Machine-learning estimates, not calculations

When the Na_i-Ti_Si complex in 4H-SiC (P63mc, No. 186) is calculated with ML-estimated HSE06, the binding energy of the complex (Ti_Si′ + Na_i• → (Ti_Si-Na_i)×, energy cost of separating the pair) is 0.93 eV. We ran surrogate HSE06 on the Hf_Ga-C_Ga complex in monoclinic Ga2O3 and found that its binding energy of the complex (C_Ga•• + Hf_Ga• → (C_Ga-Hf_Ga)•••, energy cost of separating the pair) is -0.32 eV. When the Mn_i-Mo_La complex in hexagonal La2O3 (P-3m1, No. 164) is calculated with ML-HSE06 (remark: shallow levels aren't counted), the (+5/+4) transition level above the valence band is 1.76 eV. We ran estimated HSE06 on the Ga_O-Cd_Hf complex in ordered Hf0.5Zr0.5O2 (Pc, No. 7) (an ordered alloy) and found that its binding energy of the complex (neutral pair from neutral constituents, energy cost of separating the pair) is 5.44 eV. We ran ML-predicted HSE06 on the Li_i-F_i complex in diamond cubic Si (Fd-3m, No. 227) (remark: shallow levels aren't counted) and found that its (+2/0) transition level above the valence band is 0.29 eV. We ran ML-estimated HSE06 on the Ga_Sc-Cl_O complex in cubic Sc2O3 (remark: shallow levels aren't counted) and found that its (+3/+1) transition level above the valence band is 0.29 eV. When the Cu_i-Ge_Zr complex in monoclinic ZrO2 (P21/c, No. 14) is calculated with ML-predicted HSE06 (remark: shallow levels aren't counted), the (−1/−3) transition level above the valence band is 5 eV. We ran ML-estimated HSE06 on the Zn_Al-As_N complex in wurtzite AlN (remark: shallow levels aren't counted) and found that its (+4/+3) transition level above the valence band is 0.41 eV. When the Na_i-Al_Hf complex in monoclinic HfO2 is calculated with ML-predicted HSE06, the binding energy of the complex (Al_Hf× + Na_i• → (Al_Hf-Na_i)•, energy cost of separating the pair) is 0.84 eV. We ran estimated HSE06 on the P_O-N_O complex in alpha-quartz SiO2 (P3221, No. 154) (remark: shallow levels aren't counted) and found that its (+4/+3) transition level above the valence band is 0.01 eV. We ran ML-estimated HSE06 on the Fe_i-Mn_In complex in CuAu-type In0.5Ga0.5As (an ordered alloy) and found that its binding energy of the complex (Mn_In′ + Fe_i• → (Mn_In-Fe_i)×, energy cost of separating the pair) is 0.81 eV. We ran ML-HSE06 on interstitial Fe next to interstitial H in alpha-Al2O3 (R-3c) (remark: shallow levels aren't counted) and found that its (0/−1) acceptor level below the conduction band is 1.99 eV. When the Ge_In-As_P complex in zinc-blende InP is calculated with ML-HSE06, the binding energy of the complex (neutral pair from neutral constituents, energy cost of separating the pair) is 0.09 eV. When interstitial Ru (Ru_i) diffusion in Ge (Fd-3m, No. 227) (diamond-cubic, singly positive) is calculated with surrogate r2SCAN, the migration barrier is 0.56 eV. When the Li_Zn-B_Ga complex in InGaZnO4 (P2/m, No. 10) (an ordered alloy) is calculated with ML-HSE06, the binding energy of the complex (EF at midgap, energy cost of separating the pair) is 0.11 eV. We ran estimated HSE06 on the Cl_N-As_B complex in BN (F-43m, No. 216) and found that its binding energy of the complex (EF at midgap, energy cost of separating the pair) is -1.09 eV. We ran ML-HSE06 on the Ga_W-Ca_W complex in tungstenite (WS2) (P63/mmc, No. 194) and found that its binding energy of the complex (Ca_W× + Ga_W× → (Ca_W-Ga_W)×, energy cost of separating the pair) is 1.11 eV. When interstitial Y (Y_i) diffusion in GaP (F-43m, No. 216) (zinc-blende, triply positive) is calculated with ML-HSE06, the migration barrier is 1.81 eV. When In on Ge's site next to Si on Ge's site in α-quartz GeO2 (P3121) is calculated with ML-predicted HSE06, the binding energy of the complex (neutral pair from neutral constituents, energy cost of separating the pair) is 0.31 eV.